Surrogate-model predictions

Q: What does ML-predicted HSE06 give for a single Mg vacancy directly beside one P atom in place of a host Mg atom in MgO [Fm-3m] (remark: shallow levels aren't counted)?
A: The +1/-1 level, VBM-referenced is 3.7 eV.

Q: What does ML-predicted HSE06 give for an oxygen atom at an interstitial site beside calcium at an aluminum site in zinc-blende AlAs (remark: shallow levels aren't counted)?
A: The energy of the +1/0 transition above the valence band top is 0.2 eV.

Q: What does ML-predicted HSE06 give for a single Ca atom replacing Ge immediately neighbouring interstitial H in rutile GeO2 (remark: shallow levels aren't counted)?
A: The E(0/-1) − E_VBM is 1 eV.

Q: What does ML-HSE06 give for substitutional boron on the hafnium sublattice paired with nitrogen on the oxygen site in m-HfO2 (remark: shallow levels aren't counted)?
A: The thermodynamic charge transition level (+4/+3) from the valence band is 0.94 eV.

Q: What does surrogate HSE06 give for the P_O-Li_i complex in orthorhombic Si2N2O (remark: shallow levels aren't counted)?
A: The ε(+2/+1) referenced to the valence band edge is 0.27 eV.

Task: estimate the ML-HSE06 result for a complex of one Hf atom in place of a host Al atom and the Na interstitial at nearest-neighbour separation in α-Al2O3 [R-3c] (remark: shallow levels aren't counted).
Answer: +1/0 level relative to the VBM 6.21 eV

Q: What does estimated HSE06 give for the B_C-N_i complex in 4H-SiC (remark: shallow levels aren't counted)?
A: The ε(+1/0) − E_V is 1.32 eV.

Q: What does ML-predicted HSE06 give for P on O's site next to Sc on Si's site in α-quartz SiO2 (remark: shallow levels aren't counted)?
A: The E(-1/-2) − E_VBM is 5.44 eV.

Task: estimate the estimated HSE06 result for C on Si's site next to Y on Si's site in β-Si3N4 (remark: shallow levels aren't counted).
Answer: energy of the -1/-2 transition above the valence band top 4.5 eV

Q: What does ML-predicted HSE06 give for the Re_Mo-Sb_Mo complex in 2H-MoS2 [P63/mmc] (remark: shallow levels aren't counted)?
A: The ε(0/-1) − E_V is 1.43 eV.

Q: What does estimated HSE06 give for a complex of interstitial F and interstitial vanadium in β-Ga<sub>2</sub>O<sub>3</sub> [#12] (remark: shallow levels aren't counted)?
A: The trap level E<sub>t</sub> − E<sub>v</sub> (+/2+) is 2.33 eV.

Task: estimate the estimated HSE06 result for a nearest-neighbor pair of a V_Hf vacancy and La substituting for Zr in HfZrO4 [Pc] (an ordered alloy) (remark: shallow levels aren't counted).
Answer: transition level above valence band (-1/-2) 1.89 eV